Estimated by a model fitted to DFT

diamond (carbon), substitutional Sb impurity next to a substitutional Si impurity (SbC–SiC) by ML-hybrid DFT (HSE06) (remark: shallow levels aren't counted) => (1-/1+) defect level above the top of the valence band 5.03 eV
ordered Hf0.5Zr0.5O2 (Pc, no. 7), C at the Hf position next to Ca at the Zr position (CHf–CaZr), alloy with ordered site occupancy by estimated hybrid DFT (HSE06) (remark: shallow levels aren't counted) => (2-/0) defect level above the top of the valence band 1.58 eV
2H-WSe2 (P63/mmc), Ag on W's site next to a vacancy of W by ML-predicted hybrid DFT (HSE06) (remark: shallow levels aren't counted) => (3-/2-) defect level above the top of the valence band 1.34 eV
hafnium silicate (I4_1/amd, no. 141), Ga at the O position next to an O vacancy defect (GaO–VO) by ML-estimated hybrid DFT (HSE06) (remark: shallow levels aren't counted) => (2+/3+) defect level above the top of the valence band 2.56 eV
monoclinic hafnium oxide, Sr at the Hf position next to Na in an interstitial position (Sr_{Hf}–Na_{i}) by ML-estimated hybrid DFT (HSE06) (remark: shallow levels aren't counted) => (1-/1+) defect level above the top of the valence band 1.05 eV
θ-Al2O3 (C2/m), Ga on Al's site next to Ti on Al's site by surrogate hybrid DFT (HSE06) (remark: shallow levels aren't counted) => (0/1+) defect level above the top of the valence band 3.66 eV
A-lanthanum oxide, Ga at the O position next to an O vacancy defect (GaO–VO) by ML-predicted hybrid DFT (HSE06) (remark: shallow levels aren't counted) => (3+/5+) defect level above the top of the valence band 2.46 eV
bixbyite indium oxide, Ca at the In position next to an O self-interstitial (Ca_{In}–O_{i}) by ML-predicted hybrid DFT (HSE06) (remark: shallow levels aren't counted) => (1-/0) defect level above the top of the valence band 1.66 eV